Estimates only: a machine-learned model predicted what each named method would give, and no value below is a calculation or measurement. Some random noise has been added.

Question: For a single H interstitial placed at the VN-on-Si(110) interface (remark: an idealized interface), what is the bulk-to-interface segregation energy in ML-DFT-r2SCAN? Answer: -2.0 eV.
Property: segregation energy; system: a single P atom replacing Si sitting between the Cr₃Si film and the SiGe(110) surface (remark: an idealized interface); ML-DFT-r2SCAN value: -1.3 eV.
For the Sc interstitial at the interface of Ta₂Si on Si(001) (remark: an idealized interface), the dopant segregation energy (best interface site relative to the semiconductor interior, negative if the interface is preferred) at the ML-DFT-r2SCAN level of theory is -1.61 eV.
Applied to one S atom in an interstitial position at the Si(001) face beneath a layer of CaO (remark: an idealized interface; a learned potential made the glass), ML-DFT-r2SCAN gives the dopant segregation energy (positive if the dopant prefers the semiconductor interior to every interface site) as -1.92 eV.
Applied to the W interstitial located at the Ge(001)/Tm₀.₉Zn₀.₁O₁.₄₅ boundary (remark: an idealized interface; a learned potential made the glass), ML-DFT-r2SCAN gives the dopant segregation energy (best interface site relative to the semiconductor interior, negative if the interface is preferred) as -7.7 eV.
The predicted segregation energy per atom (most stable interface position minus a position inside the semiconductor) for HfGe on Si(001) with F at an interstitial site at the interface (remark: an idealized interface), using ML-DFT-r2SCAN, is about -2.4 eV.
Applied to S substituting for Si at the interface between YTe and Si(111) (remark: an idealized interface), ML-DFT-r2SCAN gives the segregation energy (minimum dopant energy over interface sites minus its energy within the semiconductor) as -2.5 eV.
For one Al atom in place of a host Si atom at the Si(001) face beneath a layer of NiGe (remark: an idealized interface), we find the ML-DFT-r2SCAN segregation energy (best interface site versus semiconductor bulk, negative values favour pile-up) to be -1.56 eV.
Entry for one N atom in place of a host Ge atom where VRh₃ meets Ge(001) (remark: an idealized interface): ML-DFT-r2SCAN interfacial dopant segregation energy = -1.7 eV.
Turning to one C atom in an interstitial position in the interfacial region of Re/Si(111) (remark: an idealized interface), the ML-DFT-r2SCAN bulk-to-interface segregation energy amounts to -2.2 eV.
For P substituting for Si at the interface of Si(001) with an overlayer of Nb₃Ge (A15) (remark: an idealized interface), the segregation energy (best interface site versus semiconductor bulk, negative values favour pile-up) expected from ML-DFT-r2SCAN is about -0.9 eV.
This section concerns a single Zr interstitial located at the Si(111)/Pb boundary (remark: an idealized interface), whose energy of segregation (dopant at the optimal interface site minus dopant in the semiconductor) in ML-DFT-r2SCAN is about -2.37 eV.
The ML-DFT-r2SCAN number for the segregation energy (best interface site versus semiconductor bulk, negative values favour pile-up) of Rh on Si(001) with substitutional Bi on the Si site at the interface (remark: an idealized interface) is -1.15 eV.
The segregation energy (final minus initial energy as the dopant leaves the semiconductor interior for the best interface site) for the As_Si substitutional defect at the SiGe(001) face beneath a layer of La₅Si₃ (relaxed from COD 1531377) (remark: an idealized interface), according to ML-DFT-r2SCAN, is -1.8 eV.
The ML-DFT-r2SCAN result for the energy of segregation (dopant at the optimal interface site minus dopant in the semiconductor) of BaGe₆ on Si(110) with Co at an interstitial site at the interface (remark: an idealized interface) is about -1.12 eV.
